Surrogate-model predictions

According to surrogate r2SCAN+rVV10, the Ti₂AlC(0001)/MgPd(100) interface has a work of separation of 4.09 J m⁻².
According to surrogate r2SCAN+rVV10, Re(0001)/LaOBr(001) (remark: this method failed a lab check: a work of adhesion's change between two substrates) has a work of separation of 0.52 J m⁻².
According to surrogate r2SCAN+rVV10, the monoclinic MoO₂(010)/Nb₂O₅(100) interface (remark: this method failed a lab check: work of separation) has a work of separation of 1.17 J m⁻².
According to surrogate r2SCAN+rVV10, the Al(111)/LaS(100) interface has a work of separation of 1.2 J m⁻².
At the surrogate r2SCAN+rVV10 level, P63/mmc Zr2N2S(0001) on P63mc GaN(10-10) shows a work of separation of 1.44 J m⁻².
At the surrogate r2SCAN+rVV10 level, the Fe₂B(211)/Pt(111) interface shows a work of separation of 4.73 J m⁻².
According to surrogate r2SCAN+rVV10, the In(110)/Mo₅Ge₃(110) interface has a work of separation of 2.34 J m⁻².
At the surrogate r2SCAN+rVV10 level, P63/mmc Ti(10-10) on Fm-3m NdTe(100) shows a work of separation of 2.21 J m⁻².
At the surrogate r2SCAN+rVV10 level, the FeAl₃Si₂(001)/Ca₄P₂O(101) interface (remark: this method failed a lab check: work of separation) shows a work of separation of 1.54 J m⁻².
According to surrogate r2SCAN+rVV10, Fd-3m YNi2(110) on I4/mcm Mo5Si3(110) has a work of separation of 4.41 J m⁻².
At the surrogate r2SCAN+rVV10 level, Os(0001)/Li₂SiO₃(100) (remark: this method failed a lab check: a work of adhesion's change between two substrates) shows a work of separation of 0.61 J m⁻².
At the surrogate r2SCAN+rVV10 level, the CaCd₂Sb₂(0001)/InP(111)B interface shows a work of separation of 1.05 J m⁻².